{"compound": "NbFeSb (110)/PtAs2 (110) heterojunction", "method": "ML-r²SCAN+rVV10 with HSE06 band edges", "valence band offset Ev(NbFeSb) − Ev(PtAs2) [eV]": -0.13}
{"compound": "Al2Y2CS8", "space_group": "Cmc2_1, No. 36", "method": "ML-r²SCAN", "static dielectric constant κ": 9.7}
{"compound": "Cs9LaGeTe6S10", "space_group": "P-1", "method": "ML-HSE", "electronic part of the relative permittivity (εel)": 4.34}
{"compound": "Bi7InV24O72", "space_group": "C2", "system": "Bi vacancy", "method": "an ML model of the study of a defect (r²SCAN+rVV10, against HSE06's band edges)", "remark": "further charges may be stable", "ΔEf of the defect at midgap under optimal growth conditions for its formation [eV]": 3.37}
{"compound": "RhLa2Ge3", "space_group": "Pnma, No. 62", "method": "ML-r²SCAN", "unscreened plasma frequency [eV]": 2.05}
{"compound": "Bi2YK3S6", "space_group": "C2/m, No. 12", "method": "ML-r²SCAN+rVV10", "conduction-band effective mass [m₀]": 0.58}
{"compound": "ZnxCd1−xSe (x = 0.375)/InxGa1−xAs (x = 0.25) heterojunction, pseudomorphic on GaAs(001)", "method": "ML-HSE06 + SOC", "remark": "this method failed a lab check", "conduction band offset Ec(In0.25Ga0.75As) − Ec(Zn0.375Cd0.625Se) [eV]": 0.15}
{"compound": "Ca4Al6O13 (100)/ZnSiO3 (100) heterojunction", "method": "ML-r²SCAN+rVV10 with HSE06 band edges", "valence band offset Ev(Ca4Al6O13) − Ev(ZnSiO3) [eV]": 0.33}
{"compound": "RbZr3Sc3N8", "space_group": "P2", "method": "ML-r²SCAN", "heat of formation [eV/atom]": -1.62}
{"compound": "amorphous Si0.8Tm0.2O1.9 on Ge", "method": "ML-r²SCAN with hybrid band edges", "remark": "a learned potential made the glass; this method failed a lab check; 4f levels left out", "electron barrier height [eV]": 4.03}
{"compound": "Bi2Te3 (0001) with a ScPdSb (110) overlayer", "method": "ML-r²SCAN+rVV10", "remark": "this method failed a lab check", "work of separation [J m-2]": 0.80}
{"compound": "PtBa2H4", "space_group": "I4/mmm, No. 139", "method": "ML-r²SCAN+rVV10", "remark": "without LO-TO splitting", "highest Γ-point phonon frequency [cm⁻¹]": 1669}
{"compound": "ZnTe (110) with a ZrCu5 overlayer", "method": "ML-r²SCAN", "interfacial energy σ [J m-2]": 0.64}
{"compound": "body-centered tetragonal In", "system": "Se in dilute solid solution", "method": "ML-r²SCAN", "heat of solution with respect to the pure elemental solute [eV]": -0.08}
{"compound": "ordered CdTe0.5Se0.5", "space_group": "P-4m2, No. 115", "system": "Cl substitutional on Se (ClSe)", "method": "an ML model of the study of a defect (r²SCAN+rVV10, against HSE06's band edges)", "remark": "further charges may be stable", "ΔEf of the defect at midgap under optimal growth conditions for its formation [eV]": 0.12}
{"compound": "amorphous magnesium niobium oxide (Nb/(Mg+Nb) = 0.3)", "method": "ML-r²SCAN with HSE06's shift", "remark": "a learned potential made the glass; this method failed a lab check", "predicted Tauc band gap [eV]": 4.51}
{"compound": "(103) Nd2LaSiCN2 surface", "space_group": "P2/m, No. 10", "method": "ML-r²SCAN", "work function φ [eV]": 2.51}
{"compound": "Nb2CS2/1L-SnS", "method": "ML-r²SCAN+rVV10 with HSE06 band edges", "remark": "this method failed a lab check", "barrier height ΦBn [eV]": 1.90}
{"compound": "SrYGa3O7", "space_group": "Cmm2", "method": "ML-r²SCAN", "static dielectric constant κ": 12.7}
{"compound": "C14Ag18BrNO3Se", "space_group": "P-1, No. 2", "method": "ML-r²SCAN+rVV10", "heat of formation [eV/atom]": 0.03}
{"compound": "ZrRu (111) deposited on hexagonal CdSe (0001)A", "method": "ML-r²SCAN+rVV10 with HSE06 band edges", "remark": "this method failed a lab check", "barrier height ΦBn [eV]": -0.12}
{"compound": "amorphous Sb83Al14Y3 oxide", "method": "ML-r²SCAN", "remark": "a learned potential made the glass", "predicted bandgap energy with band tails included [eV]": 2.48}
{"compound": "In3Te2O", "space_group": "I4/mmm", "system": "neutral In vacancy, In-rich", "method": "ML-r²SCAN+rVV10", "formation energy E_f [eV]": 0.15}
{"compound": "Nb3Te4 (11-20) deposited on CaMg2As2 (0001)", "method": "ML-r²SCAN+rVV10 with HSE06 band edges", "remark": "this method failed a lab check", "barrier height ΦBn [eV]": 1.44}